Surrogate-model predictions

ML-estimated HSE06 predicts that one O atom in an interstitial position immediately neighbouring W at a site normally held by Hf in polar orthorhombic HfO2 (remark: shallow levels aren't counted) has a -2/-3 level relative to the VBM of 4.98 eV.
estimated HSE06 predicts that B on Hf's site next to Y on Hf's site in Hf0.5Zr0.5O2 in hafnia's polar orthorhombic form, with Hf and Zr in alternate (001) planes (remark: shallow levels aren't counted) has a +1/0 level, VBM-referenced of 0.69 eV.
ML-predicted HSE06 gives Ba substituting for Al directly beside Sc substituting for Al in θ-Al2O3 (remark: shallow levels aren't counted) a 0/-1 thermodynamic level (from VBM) of 1.67 eV.
ML-predicted HSE06 gives silver substituting for indium paired with an oxygen interstitial in zinc-blende InP (remark: shallow levels aren't counted) a transition level above valence band (-1/-2) of 0.7 eV.
ML-HSE06 gives one Ti atom in place of a host In atom directly beside one N atom in place of a host O atom in InGaZnO4 in P2/m (an ordered alloy) (remark: shallow levels aren't counted) a ε(+6/+5) above the valence band maximum of 0.32 eV.
estimated HSE06 predicts that the Mn_Mg-K_i pair in rock-salt MgO (remark: shallow levels aren't counted) has a transition level above valence band (+3/+2) of 1.09 eV.
ML-predicted HSE06 gives the N_O-Zn_Si pair in α-quartz SiO2 (remark: shallow levels aren't counted) a 0/-1 charge-state transition energy above the VBM of 2.65 eV.
ML-HSE06 gives the nearest-neighbour configuration of the Fe_i defect and the Bi_Ge substitutional defect in diamond-cubic Ge (remark: shallow levels aren't counted) an energy of the +2/+1 transition above the valence band top of 0.18 eV.